Learned estimates of DFT results (not simulated directly):

[ML-r²SCAN with HSE06's shift] glassy silicon aluminum magnesium boron oxynitride (Al/(Si+Al+Mg+B) = 0.17, Mg/(Si+Al+Mg+B) = 0.15, B/(Si+Al+Mg+B) = 0.11, N/(N+O) = 0.07) (remark: a learned potential made the glass; this method failed a lab check): estimated Tauc gap = 6.27 eV
[ML-r²SCAN with HSE06's shift] glassy La₀.₆₁Nb₀.₃₉O₁.₈₉ (remark: a learned potential made the glass; this method failed a lab check): estimated Tauc gap = 4.70 eV
[ML-r²SCAN with HSE06's shift] glassy Ga₀.₁₈P₀.₀₉C₀.₇₃ (remark: a learned potential made the glass; this method failed a lab check): estimated Tauc gap = 2.77 eV
[ML-r²SCAN with HSE06's shift] glassy Ta₀.₅₄Bi₀.₄₁Si₀.₀₅O₂.₀₆₅ (remark: a learned potential made the glass; this method failed a lab check): estimated Tauc gap = 4.13 eV